Surrogate-model predictions

We ran estimated hybrid DFT (HSE06) on Na on Ti's site next to P on O's site in tetragonal SrTiO3 (space group I4/mcm) and found that its E$_{bind}$ (energy released on pairing) for neutral pair from neutral constituents is 4.67 eV.